Machine-learning estimates, not calculations

I4/mmm WSi2(101) on P213 CoSi(110) by ML-estimated r²SCAN+rVV10 → W$_{sep}$ 3.51 J/m2
Im-3m Cr(100) on R-3m RbSmSe2(10-11) by ML-estimated r²SCAN+rVV10 (remark: this method failed a lab check: work of separation) → W$_{sep}$ 0.84 J/m2